Estimated by a model fitted to DFT

polar orthorhombic HfO2, one Co atom in an interstitial position adjacent to Be at a site normally held by Hf by ML-HSE06 -> fixed-charge binding energy (q = -3) 0.75 eV
4H-SiC, V_C vacancy beside a Zn_Si substitution by estimated HSE06 -> binding energy for Zn_Si(-2) + v_C(0) → Zn_Si–v_C(-2) 1.42 eV
α-Al2O3, Y_Al substitution beside substitutional Ta on the Al sublattice by ML-estimated HSE06 -> energy released by the reaction Ta_Al(+1) + Y_Al(0) → Ta_Al–Y_Al(+1) 0.27 eV
β-Si3N4, Te_N-Te_N complex by ML-HSE06 -> binding energy (positive if they attract) (Te_N(-1) + Te_N(-1) → Te_N–Te_N(-2)) 0.2 eV
alpha-quartz SiO2 in P3221, Fe_i interstitial beside C at an O site by estimated HSE06 -> complex binding energy, C_O(-1) + Fe_i(0) → C_O–Fe_i(-1) 2.22 eV
wurtzite AlN, nearest-neighbor pair of a N interstitial and Ca replacing an Al atom by estimated HSE06 -> neutral complex dissociation energy 2.25 eV